A fitted model's guesses for possibly hypothetical materials (not simulated directly):

MgHf4Ti11N17 (P1) was studied in ML-r2SCAN, where its K0 equals 269 GPa. Within ML-r2SCAN, orthorhombic Ga3Co2Zr (Cmcm) is found to have a K0 of 138 GPa. Within ML-r2SCAN, hexagonal Mg2Pt3Y (P6_3/mmc) is found to have a K0 of 125 GPa. orthorhombic Ga4Sr4Se3S9 (Pnma) was studied in ML-PBEsol, where its K0 equals 39.3 GPa.